Machine-learning estimates, not calculations

{"formula": "hexagonal Hf(10-11)/tetragonal W5Si3(100)", "xc": "ML-predicted r²SCAN+rVV10", "ideal work of separation [J m⁻²]": 3.7}